# A fitted model's guesses for real and hypothetical materials (not first-principles results)

formula, space group, functional, bandgap calculated with spin–orbit coupling (SOC) [eV]
Sr4SnSe5, I4, ML-HSE, 2.38